# Properties predicted by machine learning for real and hypothetical materials

With ML-r²SCAN, we obtain for glassy (Ga2O3)0.29(GeO2)0.49(SnO2)0.219 (remark: a learned potential made the glass) a static dielectric constant of 10.5. Calculations on glassy (ZnO)0.667(In2O3)0.26(Al2O3)0.073 with ML-r²SCAN (remark: a learned potential made the glass) yield a static dielectric constant of 13.7. Calculations on glassy (ZnO)0.907(Al2O3)0.093 with ML-r²SCAN (remark: a learned potential made the glass) yield a static dielectric constant of 11.3. Calculations on glassy Ga41As21P14Te24 with ML-r²SCAN (remark: a learned potential made the glass) yield a static dielectric constant of 17.4. With ML-r²SCAN, we obtain for amorphous Si86Ga14 at 2.475 g/cm³ (remark: a learned potential made the glass) a static dielectric constant of 18.5. Calculations on amorphous Si45K30Na25 oxide with ML-r²SCAN (remark: a learned potential made the glass) yield a static dielectric constant of 6.39. With ML-r²SCAN, we obtain for glassy Si0.75Ba0.13Zr0.12O1.314N0.371 (remark: a learned potential made the glass) a static dielectric constant of 8.0. With ML-r²SCAN, we obtain for amorphous Ge32Se24Te44 (remark: a learned potential made the glass) a static dielectric constant of 18.2.